Properties predicted by machine learning for known or invented materials.

Task: estimate the ML-r2SCAN+rVV10 result for monolayer PtSe2 on CoSi2(111).
Answer: rigid work of separation 0.71 J/m^2

Q: What does an ML model of a dielectric-dependent hybrid+SOC give for the interface of β-Al0.5In0.25Ga1.25O3 with β-AlxIn1−xGaO3 (x = 0.75) on β-Al0.25Ga1.75O3(010) (remark: this method failed a lab check)?
A: The VBO (β-Al0.5In0.25Ga1.25O3 relative to β-Al0.75In0.25GaO3) is 0.08 eV.

Task: estimate the ML-r2SCAN+U result for MgSm2CoTe5 [Immm].
Answer: electron effective mass 1.29 m_e

Task: estimate the ML-r2SCAN with HSE06 band edges result for hydrogen at an interstitial site in PbThN2 [R-3m] (remark: further charges may be stable).
Answer: (+/0) level relative to the valence band maximum 1.64 eV

Q: What does ML-HSE06+SOC give for AlAs0.125Sb0.875/In0.1875Ga0.8125As0.25Sb0.75 on GaSb(001) (remark: this method failed a lab check)?
A: The CBO (In0.1875Ga0.8125As0.25Sb0.75 relative to AlAs0.125Sb0.875) is -0.76 eV.

Task: estimate the ML-r2SCAN+rVV10 result for K2ZnTe2 [P42/mcm].
Answer: shear modulus G 10.4 GPa

Q: What does ML-r2SCAN+U give for TiSeO3·2H2O [P21/c] (remark: without LO-TO splitting)?
A: The highest optical phonon frequency at Γ is 3557 1/cm.

Q: What does ML-r²SCAN give for Sc4FeCuGeSe9 [P1] (at 300 kelvin)?
A: The lattice thermal conductivity κl in the absence of isotopic disorder is 1.39 W/(m·K).

Task: estimate the ML-r2SCAN+rVV10 result for copper(001) on top of lanthanum scandate (100) (remark: this method failed a lab check).
Answer: interfacial work of separation 1.28 J/m^2

Q: What does ML-r2SCAN+rVV10 give for (TiO2)0.817(Bi2O3)0.183 glass (remark: a learned potential made the glass)?
A: The ΔEf is -2.78 eV/atom.

Task: estimate the ML-r2SCAN+U result for Gd7Cu16HfO32 [P1].
Answer: E_form -1.87 eV/atom

Task: estimate the ML-r²SCAN result for the Sr2YTlAg6Se7(110) surface [P2] (from the bulk band edges).
Answer: ionization potential 4.98 eV

Q: What does ML-r²SCAN give for BaCu8AsN4 [Fddd]?
A: The plasma frequency is 2.30 eV.

Q: What does ML-GW (G0W0@r2SCAN) give for C14H17N3 [P-1]?
A: The estimated energy gap is 4.90 eV.

Task: estimate the ML-r2SCAN+rVV10 with HSE06 band edges result for substitutional arsenic on the selenium site in AgInTeSe [Cc] (remark: further charges may be stable).
Answer: (0/−) level relative to the valence band maximum 0.32 eV

Q: What does ML-r²SCAN give for largely disordered Mo3Pb/amorphous alumina (remark: a learned potential made the glass; this method failed a lab check)?
A: The effective work function is 4.19 eV.

Task: estimate the ML-r2SCAN+rVV10 result for (Ta2O5)0.8(B2O3)0.2 glass (remark: a learned potential made the glass).
Answer: mass per unit volume 6.66 g/cm3

Q: What does ML-r2SCAN+U give for a neutral oxygen vacancy defect in YTiNbO6 [P21/c] (in the oxygen-rich limit)?
A: The energy of formation is 5.91 eV.

Q: What does ML-r²SCAN give for La at infinite dilution in Cr [Im-3m]?
A: The dissolution energy from the elemental solute is 4.81 eV.

Task: estimate the ML-r2SCAN+rVV10 result for LaTiAs [P4/nmm].
Answer: estimated energy gap 0.00 eV

Task: estimate the ML-r²SCAN result for Nb19Pd5 [Pmmm].
Answer: shear modulus G 64 GPa

Task: estimate the ML-r²SCAN result for GaTiTaO6 [P42nm].
Answer: estimated energy gap 2.42 eV

Q: What does ML-r²SCAN give for a stack with a mixed oxide of lanthanum (50%) and sodium (50%) between amorphous SiO2 and amorphous HfO2 at a coverage of 10.9×10¹⁴ cations/cm² (remark: a learned potential made the glass; this method failed a lab check; the HfO2 is largely crystalline)?
A: The ΔVth is -1.200 V.

Task: estimate the ML-HSE result for Si22As33Sb5Te18Se22 glass (remark: a learned potential made the glass).
Answer: estimated gap without tail states 1.85 eV